Crystal	Space group	Case	Functional	Remark	Result
SrxPb1−xTiO3 (x = 0.5)/KTaxNb1−xO3 (x = 0.75) interface (substrate: KTa0.25Sb0.75O3(001))	-	-	an ML model of a dielectric-dependent hybrid+SOC	this method failed a lab check	ΔE_c (KTa0.75Nb0.25O3 relative to Sr0.5Pb0.5TiO3) -0.21 eV
CdSiP2	I-42d	Cd migration by the vacancy mechanism, charge: 2, path: the easiest	ML-HSE06 on a learned potential's paths	-	activation energy for migration 0.74 eV
Ag2HgGeS4	Pmn2_1	-	ML-r2SCAN+rVV10	-	Tr(κ_L)/3 of the isotopically pure material at 300 K (BTE, r2SCAN functional) 0.40 W m⁻¹ K⁻¹
a-Tm0.6Ti0.4O1.7 in contact with GaAs	-	-	ML-r2SCAN with hybrid band edges	a learned potential made the glass; this method failed a lab check; 4f levels left out	conduction-edge offset (barrier for electrons) 1.46 eV